Estimates, from a fitted model

Columns: ML-estimated band gap [electronvolts]; ML-estimated modulus of rigidity [GPa]; ML-estimated heat conductivity [W/(m K)]; ML-estimated enthalpy of formation [eV/atom]; ML-estimated bulk modulus K [GPa]
InAgTe1.86Se0.14: 0.94, 14, 1.0, -0.31, 36
Pb0.75Sn0.25S: 0.89, 25, 0.65, -0.50, 43
B0.75Ga0.25N: 5.53, 190, 27, -1.1, 270
Ca2.4Sr0.6Fe2O5Cl2: 2.02, 39, 4.5, -2.6, 90
CuInS0.96Se1.04: 1.22, 24, 4.0, -0.56, 61
SrCo3Si2P4O18: 4.15, 57, 2.7, -2.5, 90
ZnCu2BiTe4: 0.61, 18, 1.6, -0.27, 44
Tb3Be3SbN4: 1.17, 76, 4.8, -1.3, 120
InSb2Se4Br0.95I0.05: 1.37, 14, 0.62, -0.43, 28
CsSbAs2Se6: 1.46, 9, 0.53, -0.40, 18
Ba1.96Al2P0.04Se5 (Pbca, no. 61): 3.26, 17, 0.74, -1.7, 33
SrNi(SO4)2: 4.74, 36, 2.9, -2.0, 62
Ge0.9Sn0.1Se: 1.08, 17, 0.9, -0.29, 34
HgInBrO2: 2.55, 21, 2.1, -1.2, 64
TaTl2AgN4: 1.44, 26, 2.9, 0.07, 72
Ba1.85Sr0.15CoWO6: 2.46, 64, 2.7, -2.6, 140
SrGaB3O7: 6.35, 90, 4.5, -2.8, 150
TlCu2AsS4: 1.44, 25, 1.4, -0.26, 63
ZrTi2S7: 0.86, 27, 3.0, -1.5, 42
Ba2CdO5: 3.13, 33, 1.5, -1.9, 78
I0.9F0.1: 1.29, 5.2, 0.60, -0.20, 9
K3La0.97Ce0.03P2O8: 7.54, 30, 1.8, -2.9, 60
NaMnAgO2: 2.18, 32, 2.3, -1.4, 80
SeSi2: 1.10, 25, 12, -0.30, 38
As7O5F11: 5.11, 8, 1.5, -1.9, 13
La2Yb6Cd3GeS17: 2.16, 28, 1.3, -1.8, 67
Gd2MgSb2P10: 0.79, 37, 2.2, -0.58, 63
GeS0.22Se0.78: 1.25, 20, 1.4, -0.29, 37
Bi2SCl2O11: 4.42, 16, 1.0, -0.65, 36
Li1.95Na0.05O: 7.05, 65, 10, -2.1, 77
Si0.15Ge0.85: 0.86, 54, 14, -0.03, 78
Na2SnAs2Se6: 1.58, 11, 0.71, -0.54, 23